compound, space group, system, method, remark, result
melt-quenched amorphous Si0.83Sc0.17Ox, -, -, ML-r2SCAN, a learned potential made the glass, predicted gap with tail states 4.6 eV
Pd2W3Ru (11-26) surface, "R-3m, #166", -, ML-r2SCAN, -, surface energy 2.7 J/m2
melt-quenched amorphous Te0.63Se0.28Si0.09, -, -, ML-r2SCAN with HSE06's shift, a learned potential made the glass; this method failed a lab check, predicted Tauc gap 0.7 eV
melt-quenched amorphous Te0.46As0.24Ga0.18S0.12, -, -, ML-r2SCAN+rVV10, a learned potential made the glass, formation energy -0.1 eV/atom
amorphous As73Mg27 oxide, -, -, ML-r2SCAN, a learned potential made the glass, formation energy -2.1 eV/atom
LaPdAuSi2, "I-4m2, #119", -, ML-r2SCAN, -, shear modulus 60 GPa
Rb2Ge2S5, "C2/c, #15", antisite Ge on the Rb sublattice (GeRb), ML-r2SCAN with HSE06 band edges, further charges may be stable, transition level above valence band (+1/0) 1.6 eV
Pnma IrSi(010) on F-43m CdS(110), -, -, ML-r2SCAN+rVV10 with HSE06 band edges, this method failed a lab check, electron barrier 0.2 eV
C12H13NO8, "P-1, #2", -, ML-r2SCAN+rVV10, -, mean electron effective mass 7 m_e
SrAu6Zn2, P-1, -, ML-r2SCAN, -, shear modulus 20 GPa
Zr3Pd4Sn2Ge2 (001) surface, "I-42m, #121", from the bulk band edges, ML-HSE06, -, ionization energy 4.6 eV
Rb2CaCdBr6, "P21/c, #14", -, ML-HSE06, -, predicted band gap 4.6 eV